Surrogate-model predictions

formula; symmetry; system; functional; remark; result
monoclinic HfO2; -; nearest-neighbour configuration of W occupying one Hf site and an interstitial Cr atom; estimated HSE06; shallow levels aren't counted; position of the -2/-3 level above the VBM 5.44 eV
4H-SiC; P63mc; nearest-neighbour configuration of Al on the C sublattice and the N_i defect; ML-estimated HSE06; shallow levels aren't counted; +2/+1 charge-state transition energy above the VBM 0.98 eV
bulk hexagonal BN; -; single N vacancy in the first coordination shell of Re occupying one B site; estimated HSE06; shallow levels aren't counted; +1/0 level relative to the VBM 2.75 eV
HfZrO4; Pc; substitutional Ca on the Hf site and a single Cd atom replacing Zr side by side, an ordered alloy; ML-predicted HSE06; shallow levels aren't counted; energy of the -2/-4 transition above the valence band top 1.71 eV
2H-AlN; -; Mn interstitial beside Re at an Al site; surrogate HSE06; shallow levels aren't counted; ε(+1/0) above the valence band maximum 3.38 eV
c-Si; -; Au replacing a Si atom next to Zn at a Si site; ML-HSE06; shallow levels aren't counted; -1/-2 charge-state transition energy above the VBM 1.11 eV
rock-salt MgO; -; nearest-neighbour configuration of the F-on-O substitution and As on the O sublattice; surrogate HSE06; shallow levels aren't counted; (+1/0) level measured from the valence band maximum 2.62 eV
wurtzite GaN; -; Ge atom occupying a Ga site paired with Ta substituting for Ga; ML-estimated HSE06; shallow levels aren't counted; transition level above valence band (+2/+1) 2.51 eV